Estimates, from a fitted model

Columns: ML-estimated thermal conductivity λ [W/(m K)]; ML-estimated compression modulus [GPa]; ML-estimated melting point T_m [kelvin]; ML-estimated Debye temperature [kelvin]; ML-estimated modulus of rigidity [GPa]
La₀.₉₅Ce₀.₀₅Br₂.₆₂F₀.₃₈ (P6₃/m) = 0.92 33.5 1079 184 14.4
F₆Mn₄O = 3.07 94 1314 402 33.4
Nb₁.₇₄Ru₀.₂₆ = 39.4 195 2220 332 60
Sr₀.₂₈Ba₀.₇₂MnO₃ = 2.18 113 1769 418 59
O₂PtSr = 4.82 112 1807 301 52
BaBe₂P₂ = 4.01 66 1914 431 48.6
Cd₃NdP₃ = 2.74 62 1307 271 33.4
Zn₀.₉Mg₀.₁S = 6.6 75 1738 342 30.5